1. Cu2AlBTe4 [I-4]: ML-DFT-r2SCAN G 35 GPa
2. Zr4TaCu5Ru5Rh [R3m]: ML-DFT-r2SCAN G 70 GPa